These calculated values have been blurred a little, so none is exact.

[approximate r2SCAN] The (+1/0) thermodynamic transition level above the valence band edge for S on C's site next to a vacancy of Si in 4H-SiC (P63mc) (remark: S_C–v_Si can rearrange into a lower defect) is 0.6 eV.
We consider GaSe on ZrNBr (remark: this method failed a lab check: barrier for holes), for which the approximate r2SCAN+rVV10 with HSE06 band edges barrier height for holes going from the bottom layer to the top layer is -0.84 eV.
[approximate r2SCAN+rVV10 with HSE06 band edges] The barrier height for holes going from the film to the substrate for the perovskite GdGaO3(001)/cubic PrN(100) heterojunction (remark: 4f levels left out) is about -3.24 eV.
Based on approximate r2SCAN+rVV10 with HSE06 band edges, the barrier height for electrons going from the bottom layer to the top layer for the 2D heterostructure PtSSe/WSe2 is estimated at about -0.41 eV.
Estimated metastable (-1/-2) thermodynamic transition level above the valence band edge for a N dopant on an O site neighboring a F dopant on an O site in alpha-Al2O3 (approximate HSE06): about 7.10 eV.
When an interstitial hydrogen atom at the interface of Al0.25Ga0.75N grown on (0001)-oriented GaN (2.85×10¹⁴ atoms/cm²) is treated with approximate r2SCAN, the interface segregation energy with respect to a bulk-like site in Al0.25Ga0.75N is -0.01 eV.
Entry for the single-layer PtSe2/PtTe2 interface: approximate r2SCAN+rVV10 unrelaxed W_sep = about 0.23 J m-2.
Within the approximate r2SCAN approximation, the binding energy ((Al_Hf–Ca_Hf) (q = -3) formed from Al_Hf (q = -1) + Ca_Hf (q = -2), energy cost of separating the pair) for Al on Hf's site next to Ca on Hf's site in monoclinic HfO2 (P21/c) takes the value about 0.29 eV.
The approximate HSE06 functional places the binding energy (neutral pair from neutral constituents, energy cost of separating the pair) for Ga on Al's site next to Ga on Al's site in alpha-Al2O3 (R-3c) at about -0.25 eV.
For reference, the approximate r2SCAN (+5/+3) thermodynamic transition level above the valence band edge for a Sr dopant on a La site neighboring a N dopant on an O site in rhombohedral perovskite LaAlO3 (remark: N_O–Sr_La(+5) may not be converged) is -0.6 eV.
The (0/-1) thermodynamic transition level above the valence band edge obtained with approximate r2SCAN for a Sr dopant on a Hf site neighboring a Sr dopant on a Hf site in o-HfO2 (Pca2_1) is about 0.15 eV.
When a Ni(001)/WO3(001) stack (remark: this method failed a lab check: a work of adhesion's change between two substrates) is treated with approximate r2SCAN+rVV10, the work of separation is about 1.23 J m-2.
If you need the binding energy (neutral pair from neutral constituents, energy cost of separating the pair) for a Si dopant on a Ga site neighboring a C dopant on an As site in CuAu-I ordered InGaAs2 (P-4m2, ordered mixed crystal) (remark: C_As–Si_Ga(0) can rearrange into a lower defect), approximate HSE06 gives 0.22 eV.
Approximate r2SCAN | Mg on Hf's site next to interstitial H in HfZrO4 (Pc, an ordered alloy) (remark: the host may rearrange around Mg_Hf–H_i(+2); a lower state of Mg_Hf–H_i(+2) may be missing; the host may rearrange around Mg_Hf–H_i(+1)) | (+2/+1) thermodynamic transition level above the valence band edge | about -0.8 eV
Note on a monovacancy neighboring a substitutional S atom in Si: binding energy (neutral pair from neutral constituents, energy cost of separating the pair) with approximate HSE06 is 2.9 eV.
Using approximate r2SCAN (Ansatz, on a learned potential's structure, coarse mesh), we find that the segregation energy normalized by the number of defects for a Σ5(210) grain boundary in Cu with O in hole 2, in a 2-fold cell is -1.6 eV.
